Estimates, from a fitted model

# ML-estimated volume per atom [Å³]; ML-estimated thermal conductivity [W/(m K)]; ML-estimated bulk modulus [gigapascals]
RbYNb2S7 (P4/mmm) is 25.2 0.9 29.9
Na2ZrO3 (sodium zirconate) is 12.64 4.2 82
TlGd0.94Sm0.06S2 is 26.2 1.0 46.5
ScBe5 is 10.49 74 104
Sr2Y2Al2Rh2O11 is 11.49 2.9 167
KH2CSCl3O4 is 17.31 1.0 11.4
Sr3InI3F6 is 22.8 0.9 33.1
CeCoBiH10C4 is 10.62 1.8 23.9
Yb3CuO is 21.6 5.3 58
CuScP2Se6 is 23.6 3.3 32.9
C10N3H5 is 11.43 5.7 11.4
Na2P7O12 is 14.10 3.0 27.9
Y6GeTe2 is 27.7 1.8 60
LuCuTe2BrO6 is 16.76 1.8 43.8
Ga2SnBr2O6F2 is 16.45 1.7 33.6
V2GeF12 is 13.34 1.6 17.1